Machine-learning estimates, not calculations

At the estimated r²SCAN+rVV10 level, P-3c1 Mg4Nb2O9(0001) on R-3m GeSb2Te4(0001) shows an interfacial work of separation of 0.5 J m-2.
According to estimated r²SCAN+rVV10, Zr2Se(110)/HoTl(110) has an interfacial work of separation of 2.29 J m-2.
At the estimated r²SCAN+rVV10 level, NiS(10-11)/SiTe2(01-11) shows an interfacial work of separation of 0.58 J m-2.
At the estimated r²SCAN+rVV10 level, SrAg5(0001)/GaF3(0001) (remark: this method failed a lab check: work of separation) shows an interfacial work of separation of 2.16 J m-2.
At the estimated r²SCAN+rVV10 level, MoP(0001)/Ca3PN(110) (remark: this method failed a lab check: work of separation) shows an interfacial work of separation of 1.36 J m-2.
At the estimated r²SCAN+rVV10 level, PtSi(101)/Nb2GaC(0001) shows an interfacial work of separation of 4.4 J m-2.
At the estimated r²SCAN+rVV10 level, the Hf(0001)–HfGeO4(001) interface (remark: this method failed a lab check: a work of adhesion's change between two substrates) shows an interfacial work of separation of 3.58 J m-2.
According to estimated r²SCAN+rVV10, Pnma MoGe2(101) on F-43m BN(100) (remark: this method failed a lab check: work of separation) has an interfacial work of separation of 2.49 J m-2.
According to estimated r²SCAN+rVV10, Nb3Ge(100)/LuMg(100) has an interfacial work of separation of 3.38 J m-2.
According to estimated r²SCAN+rVV10, YNbO4(22-1)/ε-GaSe(0001) has an interfacial work of separation of 0.3 J m-2.
At the estimated r²SCAN+rVV10 level, ZrRh3(111)/V3Ge(100) shows an interfacial work of separation of 4.51 J m-2.
At the estimated r²SCAN+rVV10 level, TiSi2(010) (Cmcm)/Hf2S(0001) shows an interfacial work of separation of 4.37 J m-2.
According to estimated r²SCAN+rVV10, Ce(111) on ZnO(11−20) (wurtzite structure) (remark: this method failed a lab check: a work of adhesion's change between two substrates) has an interfacial work of separation of 2.37 J m-2.
According to estimated r²SCAN+rVV10, NbC(100)/ThS2(100) (remark: this method failed a lab check: work of separation) has an interfacial work of separation of 0.86 J m-2.
According to estimated r²SCAN+rVV10, NdGa2(0001)/MgAu(110) has an interfacial work of separation of 2.01 J m-2.
According to estimated r²SCAN+rVV10, R-3m BaNiF6(10-10) on P42/nmc ZrO2(001) has an interfacial work of separation of 0.44 J m-2.
At the estimated r²SCAN+rVV10 level, the Ru(0001)–Si-terminated Ti3SiC2(0001) interface (remark: this method has passed no lab check, and failed one on pairs that react) shows an interfacial work of separation of 5.06 J m-2.
At the estimated r²SCAN+rVV10 level, cubic La(100)/TaIr3(100) shows an interfacial work of separation of 4.26 J m-2.
According to estimated r²SCAN+rVV10, Pm-3m RuAl(111) on Fm-3m NaBr(100) (remark: this method failed a lab check: work of separation) has an interfacial work of separation of 0.73 J m-2.
According to estimated r²SCAN+rVV10, Nb3Au(110)/VP(10-10) has an interfacial work of separation of 3.75 J m-2.
According to estimated r²SCAN+rVV10, the Pt(111)–tungsten carbide-type TaN(10−10) interface (remark: this method has passed no lab check, and failed one on pairs that react) has an interfacial work of separation of 2.3 J m-2.
According to estimated r²SCAN+rVV10, Bi(01-12)/Mg(10-10) has an interfacial work of separation of 1.2 J m-2.
According to estimated r²SCAN+rVV10, Im-3m Na(100) on P63/mmc MoTe2(0001) (remark: this method failed a lab check: work of separation) has an interfacial work of separation of 0.56 J m-2.
According to estimated r²SCAN+rVV10, MgAl2O4(100)/LiOH(001) has an interfacial work of separation of 0.35 J m-2.